Surrogate-model predictions

compound	symmetry	case	method	result
rutile TiO2	-	Cl_O substitutional defect immediately neighbouring the F-on-O substitution	estimated HSE06	binding energy (positive if they attract) (Cl_O(+1) + F_O(0) → Cl_O–F_O(+1)) 0.01 eV
molybdenite (MoS2)	P63/mmc	Li-on-Mo substitution with a single La atom replacing Mo as its nearest neighbour	ML-HSE06	binding energy with the Fermi level at mid-gap 0.98 eV
α-quartz SiO2	P3221	nearest-neighbour configuration of the Zr-on-Si substitution and the Nb_Si substitutional defect	estimated HSE06	E_B (neutral) 0.25 eV
wurtzite GaN	-	complex of a Ba atom occupying a Ga site and substitutional La on the Ga sublattice	ML-predicted HSE06	binding energy (positive if they attract) (between neutral defects) 0.32 eV
4H-SiC	-	substitutional Bi on the C sublattice next to an O interstitial	surrogate HSE06	association energy for Bi_C(+2) + O_i(+1) → Bi_C–O_i(+3) 0.11 eV
alpha-Al2O3	-	complex of a Li_Al substitution and Te at an O site	surrogate HSE06	charge-neutral pair binding energy 4.21 eV
alpha-Ge	-	complex of a B_Ge substitution and an extra, interstitial Cl atom	ML-predicted HSE06	binding energy of the 0 complex 0.67 eV
β-Si3N4	-	one P atom in place of a host Si atom next to a single Y atom replacing Si	estimated HSE06	binding energy for P_Si(-3) + Y_Si(-1) → P_Si–Y_Si(-4) -0.85 eV
HfZrO4	Pc	Ge at a site normally held by Zr directly beside the In-on-Hf substitution, an ordered alloy	ML-estimated HSE06	binding energy (Fermi level at the conduction band's bottom) -0.09 eV
c-Si	-	Pd substituting for Si and the O_Si substitutional defect on neighbouring sites	surrogate HSE06	pair binding energy (O_Si(0) + Pd_Si(-1) → O_Si–Pd_Si(-1)) 1.93 eV
SiGe, ordered as zinc blende (the real alloy is random)	-	complex of Al on the Ge site and a vacant Ge site	surrogate HSE06	binding energy when E_F lies at the valence band's top 0.66 eV
HfO2	Pca21	Ni_Hf-Zr_Hf complex	ML-estimated HSE06	binding energy when E_F lies at the host's own trapped hole's level 0.01 eV